Output of a DFT surrogate (not simulated directly):

According to ML-r²SCAN+rVV10, In₂O₃–GeO₂–WO₃ glass (35.1 mol% In₂O₃, 37.8 mol% GeO₂, 27 mol% WO₃) (remark: a learned potential made the glass) has an E-modulus of 78 GPa.
At the ML-r2SCAN level, amorphous Fe53P17Al17Zr13 (remark: a learned potential made the glass; the modulus is about 15% above a fully relaxed glass's) shows an E-modulus of 136 GPa.
According to ML-r²SCAN+rVV10, P₂O₅–Y₂O₃ glass (85 mol% P₂O₅, 15 mol% Y₂O₃) (remark: a learned potential made the glass) has an E-modulus of 55 GPa.
According to ML-r²SCAN+rVV10, As₂₃Sb₈P₄₂S₂₇ glass (at.%) (remark: a learned potential made the glass) has an E-modulus of 23.8 GPa.
According to ML-r2SCAN, amorphous Zr85Ir15 (remark: a learned potential made the glass; the modulus is about 15% above a fully relaxed glass's) has an E-modulus of 73 GPa.
At the ML-r2SCAN level, Al₂₉W₁₉N₅₂ glass (at.%) (remark: a learned potential made the glass; the modulus is about 15% above a fully relaxed glass's) shows an E-modulus of 191 GPa.
According to ML-r²SCAN+rVV10, Al₀.₅₇Hf₀.₄₃O₁.₂₇N₀.₃ glass (remark: a learned potential made the glass) has an E-modulus of 163 GPa.
According to ML-r²SCAN+rVV10, amorphous In54Si29Ga17 oxide (remark: a learned potential made the glass) has an E-modulus of 94 GPa.
At the ML-r²SCAN+rVV10 level, In₁₆Si₂₈Te₅₆ glass (at.%) (remark: a learned potential made the glass) shows an E-modulus of 23.2 GPa.
At the ML-r²SCAN+rVV10 level, SiO₂–Na₂O–Y₂O₃–SrO glass (71.3 mol% SiO₂, 11.1 mol% Na₂O, 5.8 mol% Y₂O₃, 11.7 mol% SrO) (remark: a learned potential made the glass) shows an E-modulus of 63 GPa.
According to ML-r²SCAN+rVV10, ZnO–In₂O₃–GeO₂–SiO₂ glass (36.3 mol% ZnO, 17 mol% In₂O₃, 24.6 mol% GeO₂, 22.2 mol% SiO₂) (remark: a learned potential made the glass) has an E-modulus of 86 GPa.
At the ML-r²SCAN+rVV10 level, TeO₂–Al₂O₃ glass (68.4 mol% TeO₂, 31.6 mol% Al₂O₃) (remark: a learned potential made the glass) shows an E-modulus of 67 GPa.
At the ML-r²SCAN+rVV10 level, amorphous Ta73Pb15Lu12 oxide (remark: a learned potential made the glass) shows an E-modulus of 78 GPa.
At the ML-r²SCAN+rVV10 level, Ge₁₁Si₂₂Te₃₄Se₃₃ glass (at.%) (remark: a learned potential made the glass) shows an E-modulus of 15.6 GPa.
According to ML-r²SCAN+rVV10, Fe₆₂C₁₆O₅H₁₇ glass (at.%, 2.474 g/cm3) (remark: a learned potential made the glass) has an E-modulus of 221 GPa.
At the ML-r²SCAN+rVV10 level, Zr₁₁Se₄₆S₄₃ glass (at.%) (remark: a learned potential made the glass) shows an E-modulus of 14.9 GPa.